Estimated by a model fitted to DFT

{"formula": "film of cubic HfC(100) on orthorhombic Ca2Ge(001)", "xc": "ML-estimated r2SCAN+rVV10", "remark": "this method failed a lab check: work of separation", "interface separation energy [J m⁻²]": 1.3}